Neural-network predictions for possibly hypothetical materials

ML-r2SCAN with HSE06 band edges predicts that a magnesium atom occupying a lanthanum lattice site (MgLa) in orthorhombic LaYO3 in Pnma, no. 62 (growth conditions giving the lowest defect formation energy) (remark: further charges may be stable) has a defect formation enthalpy with the Fermi energy at midgap of 0.13 eV.
ML-r2SCAN with HSE06 band edges predicts that a boron atom occupying an arsenic lattice site (BAs) in arsenopyrite-type FeAsSe (growth conditions giving the lowest defect formation energy) (remark: further charges may be stable) has a defect formation enthalpy with the Fermi energy at midgap of 2.56 eV.
ML-r2SCAN with HSE06 band edges predicts that indium on the copper site (InCu) in orthorhombic CuInGaO4 in Cmcm, no. 63 (growth conditions giving the lowest defect formation energy) (remark: further charges may be stable) has a defect formation enthalpy with the Fermi energy at midgap of 0.40 eV.
ML-r2SCAN with HSE06 band edges predicts that a bismuth atom occupying a sulfur lattice site (BiS) in orthorhombic AgAlP2S6 in Fdd2, no. 43 (growth conditions giving the lowest defect formation energy) (remark: further charges may be stable) has a defect formation enthalpy with the Fermi energy at midgap of 2.15 eV.